These calculated values have been blurred a little, so none is exact

With approximate HSE06, we obtain for a complex of an extra, interstitial C atom and a F interstitial in 4H-SiC (P63mc) an equilibrium binding energy at the conduction band's bottom of 0.18 eV.
With approximate HSE06, we obtain for substitutional B on the Si site next to an interstitial Li atom in quartz (SiO2) (P3221) (remark: the host may rearrange around B_Si–Li_i(-2); some electrons of B_Si–Li_i(-2) may be the host's own; B_Si–Li_i(-2) may not be converged; the host may rearrange around Li_i(-1)) a binding energy (positive if they attract) (Fermi level at the conduction band's bottom) of 0.11 eV.
With approximate HSE06, we obtain for a complex of a single Ca atom replacing Hf and S occupying one O site at nearest-neighbour separation in monoclinic HfO2 (P21/c) a binding energy (Fermi level at the conduction band's bottom) of 0.44 eV.
With approximate HSE06, we obtain for a Sc atom occupying a Zr site next to an extra, interstitial H atom in monoclinic ZrO2 a defect-pair binding energy for Sc_Zr(-1) + H_i(-1) → Sc_Zr–H_i(-2) of -0.43 eV.